Estimated by a model fitted to DFT

Q: What does estimated HSE give for Y on Hf's site next to interstitial N in monoclinic HfO2 [P21/c]?
A: The E_bind for neutral pair from neutral constituents (> 0 is attractive) is 2.6 eV.

Task: estimate the ML-estimated HSE result for a Na-on-Mo substitution paired with a N-on-S substitution in 2H-MoS2 [P6_3/mmc, No. 194].
Answer: E_bind for neutral pair from neutral constituents (> 0 is attractive) 1.05 eV

Task: estimate the ML-estimated HSE result for a Na-on-Zn substitution paired with a Hf-on-Zn substitution in InGaZnO4 [P2/m, No. 10] (ordered alloy).
Answer: E_bind for Hf_Zn (q = +2) + Na_Zn (q = -1) → (Hf_Zn–Na_Zn) (q = +1) (> 0 is attractive) 0.83 eV

Q: What does ML-predicted HSE give for a Cr interstitial defect paired with an In-on-Al substitution in zinc blende AlAs [F-43m, No. 216]?
A: The E_bind for In_Al (q = 0) + Cr_i (q = 0) → (In_Al–Cr_i) (q = 0) (> 0 is attractive) is 0.13 eV.

Task: estimate the ML-HSE result for I on O's site next to interstitial Li in wurtzite ZnO [P63mc].
Answer: E_bind for I_O (q = +1) + Li_i (q = +1) → (I_O–Li_i) (q = +2) (> 0 is attractive) -0.27 eV

Task: estimate the ML-HSE result for a Mn interstitial defect paired with a La-on-Sn substitution in rutile SnO2 [P4_2/mnm, No. 136].
Answer: E_bind for Fermi energy at the valence band edge (> 0 is attractive) 0.79 eV

Q: What does surrogate HSE give for a Cr interstitial defect paired with a Na-on-Ga substitution in wurtzite GaN?
A: The E_bind for Fermi energy at mid-gap (> 0 is attractive) is 2.93 eV.

Task: estimate the ML-HSE result for a H interstitial defect paired with a Mn-on-Si substitution in 3C-SiC [F-43m, No. 216].
Answer: E_bind for Mn_Si (q = +1) + H_i (q = +1) → (Mn_Si–H_i) (q = +2) (> 0 is attractive) 0.26 eV

Q: What does estimated HSE give for Ag on Al's site next to Na on Al's site in α-Al2O3 [R-3c]?
A: The E_bind for Fermi energy at the conduction band edge (> 0 is attractive) is -1.42 eV.

Q: What does ML-HSE give for a N interstitial defect paired with a C-on-O substitution in α-quartz SiO2 [P3_221, No. 154]?
A: The E_bind for neutral pair from neutral constituents (> 0 is attractive) is 3.53 eV.

Q: What does ML-estimated HSE give for Cl on O's site next to Fe on Sn's site in alpha-SnO [P4/nmm]?
A: The E_bind for Cl_O (q = +1) + Fe_Sn (q = 0) → (Cl_O–Fe_Sn) (q = +1) (> 0 is attractive) is 0.14 eV.

Task: estimate the surrogate HSE result for Al on Ga's site next to S on As's site in zinc-blende GaAs [F-43m].
Answer: E_bind for Fermi energy at the valence band edge (> 0 is attractive) 0.07 eV